Output of a DFT surrogate for materials that may not exist (not simulated directly)

Crystal; Space group; Case; Method; Remark; Result
Be2NbCrSi2; No. 194; -; ML-DFT (r2SCAN); -; estimated energy band gap 0.0 eV
crystalline IrNi on amorphous Al2O3; -; -; ML-DFT (r2SCAN); a learned potential made the glass; unrelaxed interfacial separation energy per unit area 1.4 J/m²
PdTeSe(0001) slab; No. 156; -; ML-r2SCAN+rVV10; -; surface energy σ 0.4 J/m²
monolayer MoS2 on TiC(100); -; -; ML-r2SCAN+rVV10; -; unrelaxed separation energy per unit area 0.5 J/m²
Zr3PtO8; No. 121; -; ML-hybrid DFT (HSE06); -; total (electronic + ionic) dielectric constant 40
Sc3PdPt2; No. 160; -; ML-DFT (r2SCAN); -; heat of formation -1.2 eV atom⁻¹
In4Te3; No. 58; -; ML-DFT (r2SCAN); -; average lattice thermal conductivity κ_L at 300 K without isotope scattering (Boltzmann transport equation, r2SCAN) 0.6 W/(m K)
EuRuSb4(10-2) slab; No. 13; -; an ML model of the study of adsorption in HSE06+D4 (starting from r2SCAN's structures); -; adsorption energy ΔE_H calculated with HSE06+D4 -0.3 eV
BN; No. 194; O_{N} defect; ML-DFT (r2SCAN); further charges may be stable; (+1/0) CTL above the VBM 4.4 eV
ZnTiO3(10-14)/MnF2(100) interface; -; -; ML-r2SCAN+rVV10 with HSE06 band edges; -; valence band step from the substrate to the film -1.1 eV
CsC7Bi3; Pc; -; ML-DFT (r2SCAN); -; electrical resistivity at 300 K 19 μΩ cm
UVB4; No. 55; one vanadium and one uranium atom with their lattice sites swapped, charge: 0; ML-DFT (r2SCAN); -; E_f (close antisite pair) 3.8 eV